Rough figures, taken from calculations and perturbed at random

monoclinic aluminum(III) oxide (C2/m, #12), Feᵢ diffusion, θ-phase, 3+ charge state, unpaired electrons: 5 / approximate HSE / migration barrier along [0 1 0] 0.78 eV
wurtzite aluminium nitride, complex of germanium on the aluminum site and scandium on the aluminum site (GeAl–ScAl) / approximate HSE / E_b for Ge_Al (q = +1) + Sc_Al (q = 0) → (Ge_Al–Sc_Al) (q = +1) (energy cost of separating the pair) -0.27 eV
2H-tungsten(IV) selenide, complex of rhenium on the tungsten site and a missing tungsten atom (ReW–VW) / approximate HSE (remark: at or just beyond a band edge in HSE06) / (1+/0) charge transition level above the VBM 0.14 eV
zinc-blende InP (F-43m), Be on In's site next to Si on In's site / approximate HSE / E_b for Be_In (q = -1) + Si_In (q = +1) → (Be_In–Si_In) (q = 0) (energy cost of separating the pair) -0.05 eV
alpha-quartz GeO2 (P3121), Al on Ge's site next to Al on Ge's site / approximate HSE (remark: the host may rearrange around Al_Ge–Al_Ge(+1); a lower state of Al_Ge–Al_Ge(+1) may be missing) / E_b for Al_Ge (q = 0) + Al_Ge (q = +1) → (Al_Ge–Al_Ge) (q = +1) (energy cost of separating the pair) 0.83 eV
wurtzite zinc monoxide (P6₃mc, #186), complex of chlorine on the oxygen site and magnesium on the zinc site (ClO–MgZn) / approximate HSE / E_b for Cl_O (q = +1) + Mg_Zn (q = 0) → (Cl_O–Mg_Zn) (q = +1) (energy cost of separating the pair) -0.12 eV
cubic diamond (carbon), complex of substitutional oxygen and substitutional oxygen (OC–OC) / approximate HSE / E_b for O_C (q = +1) + O_C (q = +1) → (O_C–O_C) (q = +2) (energy cost of separating the pair) 4.32 eV
diamond-cubic germanium, complex of substitutional tin and a hydrogen interstitial defect (Sn_Ge–Hᵢ) / approximate HSE / E_b for Sn_Ge (q = 0) + Hᵢ (q = -1) → (Sn_Ge–Hᵢ) (q = -1) (energy cost of separating the pair) 0.2 eV
tetragonal strontium titanium trioxide (I4/mcm, #140), complex of fluorine on the oxygen site and sodium on the strontium site (FO–NaSr) / approximate HSE (remark: sensitive to the host's soft mode; the perfect host can distort, which the reference lacks) / E_b for Fermi level at the conduction band minimum (energy cost of separating the pair) 0.27 eV
m-zirconium(IV) oxide, complex of a fluorine interstitial defect and a fluorine interstitial defect (Fᵢ–Fᵢ) / approximate HSE (remark: the host may rearrange around F_i–F_i(0); the host may rearrange around F_i(0); F_i can rearrange into a lower defect) / E_b for neutral pair from neutral constituents (energy cost of separating the pair) 2.52 eV
tetragonal tin(IV) oxide (P4₂/mnm, #136), Sbᵢ diffusion, rutile, 5+ charge state / approximate HSE (remark: In r2SCAN a form with the displaced host atom further from the guest, or the host further rearranged, lies up to 0.4 eV below the lowest compact form) / migration barrier along [0 0 1] 1.45 eV
h-BN (P63/mmc), Be on B's site next to C on B's site / approximate HSE / E_b for Be_B (q = -1) + C_B (q = 0) → (Be_B–C_B) (q = -1) (energy cost of separating the pair) 0.06 eV
cubic yttrium sesquioxide (Ia3̄, #206), complex of calcium on the yttrium site and zirconium on the yttrium site (CaY–ZrY) / approximate HSE / E_b for neutral pair from neutral constituents (energy cost of separating the pair) 4.82 eV
monoclinic ordered Hf₀.₅Zr₀.₅O₂ (Pc, #7), complex of scandium on the hafnium site and tantalum on the hafnium site (ScHf–TaHf), ordered alloy phase / approximate HSE / E_b for Sc_Hf (q = -1) + Ta_Hf (q = +1) → (Sc_Hf–Ta_Hf) (q = 0) (energy cost of separating the pair) -0.06 eV
TiN (Fm-3m), Nb migration by the vacancy mechanism, rock-salt, on Ti's site, paired with a vacancy of Ti / approximate r²SCAN / barrier to long-range migration in three dimensions 4.39 eV
cubic gallium monophosphide (F4̄3m, #216), Taᵢ diffusion, zinc-blende, neutral charge state, unpaired electrons: 1 / approximate r²SCAN (remark: The search reached its limit of time before it had tried every likely hop, so a lower path is likelier than usual; If the spin changes on the way, to 3 unpaired electrons, the barrier in r2SCAN could be as low as 1.66 eV; If the spin changes on the way, to 3 unpaired electrons, the barrier in HSE06 could be as low as 1.70 eV) / barrier to long-range migration in three dimensions 2.2 eV